According to ML-DFT (r2SCAN), a (11-21)-oriented surface of Fe5Th in P6/mmm has a surface energy σ of 2.0 J m⁻².

At the ML-DFT (r2SCAN) level, a (100)-oriented surface of BN4Nd3O in Imm2 shows a surface energy σ of 1.4 J m⁻².

According to ML-DFT (r2SCAN), LiNa7O12Ti4 in Cmcm has an εs of 12.

At the ML-DFT (r2SCAN) level, NaB3S5 in Pna21 shows an electron effective mass m* of 2.0 m_e.